Estimates for ideal, clean interfaces

ML-r2SCAN+rVV10 predicts that the rhombohedral Ba2BiSbO6(11-20)/rhombohedral GaF3(10-14) interface has a work of separation of 1.73 J m⁻².
ML-r2SCAN+rVV10 gives P63mc ZnO(11-20) on P2/c YTaO4(001) a work of separation of 1.99 J m⁻².
ML-r2SCAN+rVV10 gives the tetragonal CuGaSe2(101)/rhombohedral Sr2NBr(0001) interface a work of separation of 0.4 J m⁻².
ML-r2SCAN+rVV10 gives the fcc Ni(100)/sillenite Bi12GeO20(110) interface (remark: this method failed a lab check: work of separation) a work of separation of 1.36 J m⁻².
ML-r2SCAN+rVV10 predicts that the body-centered tetragonal In(101)/zinc-blende AlSb(110) interface (remark: this method failed a lab check: work of separation) has a work of separation of 0.74 J m⁻².
ML-r2SCAN+rVV10 predicts that the cubic Nb3Sn(100)/orthorhombic PbBi2S4(001) interface (remark: this method failed a lab check: work of separation) has a work of separation of 2.33 J m⁻².
ML-r2SCAN+rVV10 gives P4/nmm LaOBr(001) on R-3m RbSmS2(0001) a work of separation of 0.18 J m⁻².
ML-r2SCAN+rVV10 predicts that the L12 HfIr3(111)/cubic LaSn3(100) interface has a work of separation of 3.31 J m⁻².
ML-r2SCAN+rVV10 gives the cubic Li3Sb(100)/rock-salt LiF(100) interface a work of separation of 0.53 J m⁻².
ML-r2SCAN+rVV10 predicts that the tetragonal CoGa3(001)/cubic TiN(100) interface has a work of separation of 1.86 J m⁻².
ML-r2SCAN+rVV10 gives P42/nmc ZrO2(100) on R-3m B6O(01-12) a work of separation of 2.77 J m⁻².
ML-r2SCAN+rVV10 predicts that the cubic RbI(110)/orthorhombic Si2N2O(110) interface has a work of separation of 0.47 J m⁻².
ML-r2SCAN+rVV10 predicts that Pmc21 ScAlN2(110) [wurtzite (10-10)] on P21/c Ba3P14(010) has a work of separation of 0.85 J m⁻².
ML-r2SCAN+rVV10 predicts that the MAX-phase Ti2GaN(0001)/tetragonal LaOF(101) interface (remark: this method failed a lab check: work of separation) has a work of separation of 1.37 J m⁻².
ML-r2SCAN+rVV10 gives the β′-NbRu(110)/rhombohedral NiS(11-20) interface a work of separation of 3.32 J m⁻².
ML-r2SCAN+rVV10 predicts that the kagome CoSn(10-10)/cubic Ir(110) interface has a work of separation of 4.19 J m⁻².
ML-r2SCAN+rVV10 gives the hexagonal Pm(0001)/tetragonal WB(112) interface a work of separation of 3.49 J m⁻².
ML-r2SCAN+rVV10 predicts that the body-centered tetragonal In(110)/trigonal Co2AlSi2(11-20) interface has a work of separation of 1.71 J m⁻².
ML-r2SCAN+rVV10 gives I-42d MgGeP2(110) on Fm-3m Li2Te(111) a work of separation of 0.45 J m⁻².
ML-r2SCAN+rVV10 gives the fcc Th(100)/orthorhombic SrHfO3(010) interface (remark: this method failed a lab check: work of separation) a work of separation of 1.39 J m⁻².
ML-r2SCAN+rVV10 predicts that Pb(001) on a LaInO3(100) (orthorhombic perovskite structure) substrate (remark: this method failed a lab check: a work of adhesion's change between two substrates) has a work of separation of 0.64 J m⁻².
ML-r2SCAN+rVV10 gives the hexagonal Co(10-10)/fcc Rh(100) interface a work of separation of 4.34 J m⁻².
ML-r2SCAN+rVV10 predicts that the pyrochlore La2Sn2O7(100)/scheelite-type CaZnF4(001) interface has a work of separation of 0.98 J m⁻².
ML-r2SCAN+rVV10 predicts that the fcc Au(110)/hexagonal ZrB2(10-11) interface has a work of separation of 2.89 J m⁻².